Machine-learning estimates, not calculations

Calculations on the tetragonal Nb4N5 (100)/cubic Ni3Ge (100) interface with ML-predicted r2SCAN+rVV10 yield a work of separation of 3.37 J m-2.

Calculations on the hexagonal YCu5 (0001)/cubic CoSi2 (111) interface with ML-predicted r2SCAN+rVV10 yield a work of separation of 3.21 J m-2.